Au3Ir2CuZn4Al2Ca3 (space group I-4m2) / ML-r²SCAN / formation energy: -0.53 eV/atom
Y2SBr2O (space group P-1), (001) surface / ML-r²SCAN / surface energy per unit area: 0.05 J m⁻²
Ga7Si2Sn7Ge2 (space group P2/m), (0 0 1) surface plane / ML-r²SCAN / electron work function: 4.54 eV
MgSe/Al0.25Ga0.75As on Zn0.625Cd0.375Se(001) / ML-HSE06 + SOC (remark: this method failed a lab check) / conduction band offset of Al0.25Ga0.75As with respect to MgSe: -0.40 eV
MoTa2Ba4O12 (space group R3m) / ML-r²SCAN / static k value: 48.4
VPO4·2H2O (space group P21/c) / ML-r2SCAN+U / elastic shear modulus: 37.3 GPa
AuPd6BiZr2Ca3 (space group Pmmn) / ML-r²SCAN / free-carrier plasma frequency: 3.28 eV
Au5Ag7Ni9Cr3 (space group P-3m1) / ML-r²SCAN / estimated band gap: 0.00 eV
amorphous (SiO2)0.667(B2O3)0.282(ZrO2)0.051 / ML-r²SCAN (remark: a learned potential made the glass) / zero-frequency dielectric constant: 3.91
amorphous Ta41Ni28Si9B22 (at.%) / ML-r²SCAN (remark: a learned potential made the glass) / energy of formation from the elements: -0.30 eV/atom
NbVAs2 (space group P213) / ML-r²SCAN (remark: without LO-TO splitting) / maximum zone-center phonon frequency (no LO-TO splitting): 307 1/cm
Mo7In7Mn16NaO46 (space group P1) / ML-HSE06 / estimated band gap: 1.40 eV
Rh(111) on top of YTaO4(010) (M′-fergusonite structure) / ML-r2SCAN+rVV10 (remark: this method failed a lab check) / ideal work of separation: 0.92 J m⁻²
Hg0.3125Zn0.4375Mg0.25S/In0.0625Ga0.9375As on GaAs(001) / ML-HSE06 + SOC (remark: this method failed a lab check) / conduction band offset of In0.0625Ga0.9375As with respect to Hg0.3125Zn0.4375Mg0.25S: 0.29 eV
Ga3In4N7 (space group P31) / ML-r²SCAN / optical dielectric constant calculated with r2SCAN: 7.18
Al3Ir2NiZr3 (space group P-62m) / ML-r²SCAN / bulk modulus B: 167 GPa